| compound | space group | system | functional | remark | ionization potential [eV] |
|---|---|---|---|---|---|
| KHfTe3Au | No. 1 | (11-1) face, from the bulk band edges | ML-HSE06 | - | 4.63 |
| ordered AlAs0.25P0.75 | No. 19 | (010) face, from the bulk band edges | ML-r²SCAN | - | 5.84 |
| Y2P2TeO9 | No. 2 | (010) face, from the bulk band edges | ML-r²SCAN | - | 7.21 |
| HfTi2O6 | No. 15 | (100) face, from the bulk band edges | ML-r²SCAN | - | 8.01 |
| KBa2GaO4 | No. 62 | (130) face, from the bulk band edges | ML-r²SCAN | - | 3.98 |
| Ge2P2Se6 | No. 148 | (2-1-19) face, from the bulk band edges | ML-r²SCAN+rVV10 | - | 5.46 |
| Mg2FeTe3 | No. 9 | (010) face, from the bulk band edges | ML-HSE06 | - | 6.06 |
| Li2Mg6Sn3At2 | No. 2 | (12-2) face, from the bulk band edges | ML-r²SCAN | - | 3.93 |
| cerium gallate (CeGaO3) | No. 62 | (210) face, from the bulk band edges | ML-r²SCAN+U | - | 4.32 |
| Sr3Si4As6 | No. 11 | (10-1) face, from the bulk band edges | ML-r²SCAN | - | 3.34 |
| cesium cadmium orthophosphate (CsCdPO4) | No. 62 | (001) face, from the bulk band edges | ML-HSE06 | - | 6.27 |
| La3BeInS7 | No. 173 | (10-10) face, from the bulk band edges | ML-HSE06 | - | 5.80 |
| Cd2P3Cl | C2/c | (010) surface, from the bulk band edges | ML-HSE06 | - | 5.62 |
| CuMgH4 | No. 15 | (010) face, from the bulk band edges | ML-r²SCAN | - | 5.54 |
| LaBO2Te | No. 36 | (110) face, from the bulk band edges | ML-HSE06 | - | 4.87 |
| NbV7Cr8S4O28 | No. 166 | (10-14) face, from the bulk band edges | ML-HSE06 | - | 6.00 |
| In8Te7Se4S | No. 44 | (010) face, from the bulk band edges | ML-HSE06 | - | 6.02 |
| lanthanum vanadium trioxide (LaVO3) | No. 167 | (10-14) face, from the bulk band edges | ML-r²SCAN | - | 4.15 |
| MgHgSi2As4 | No. 82 | (100) face, from the bulk band edges | ML-r²SCAN+rVV10 | - | 5.33 |
| Sc2O3 | Ia-3 | (111) surface, from the bulk band edges | ML-HSE06 | - | 7.45 |
| FrSmCdTe3 | No. 63 | (011) face, from the bulk band edges | ML-r²SCAN+rVV10 | 4f levels left out | 4.88 |
| KAlSe2 | No. 33 | (100) face, from the bulk band edges | ML-HSE06 | - | 5.77 |
| BiSbS3 | No. 62 | (001) face, from the bulk band edges | ML-HSE06 | - | 6.13 |
| ZrAs2O6F2 | No. 164 | (11-20) face, from the bulk band edges | ML-HSE06 | - | 9.70 |
| cadmium aluminum oxide (CdAl2O4) | No. 148 | (01-15) face, from the bulk band edges | ML-HSE06 | - | 7.99 |
| BiDy3S6 | No. 11 | (10-1) face, from the bulk band edges | ML-HSE06 | 4f levels left out | 6.08 |
| SrMnSn | No. 129 | (001) face, from the bulk band edges | ML-r²SCAN | - | 2.23 |
| ordered Hf0.125Zr0.875O2 | No. 1 | (100) face, from the bulk band edges | ML-HSE06 | - | 7.47 |
| MgGa2GeN4 | No. 7 | (100) face, from the bulk band edges | ML-HSE06 | - | 6.32 |
| Cs2LiAl2SiAs3 | No. 123 | (102) face, from the bulk band edges | ML-r²SCAN | - | 3.23 |
| Ca7TaSi2N9 | No. 11 | (001) face, from the bulk band edges | ML-r²SCAN | - | 2.71 |
| MgAl4O7 | C2/c | (100) surface, from the bulk band edges | ML-HSE06 | - | 8.61 |